Output of a DFT surrogate for materials that may not exist (not simulated directly)

| Formula | Space group | Method | Result |
|---|---|---|---|
| monoclinic Sc4BiAu2P | P2/m | ML-r2SCAN+rVV10 | N(EF) including spin-orbit coupling 0.564 per eV per atom |
| rhombohedral Mg3Ni2Fe3GaO11 | R3m | ML-r2SCAN+U shifted to the HSE06 gap | long-wavelength birefringence 0.035 |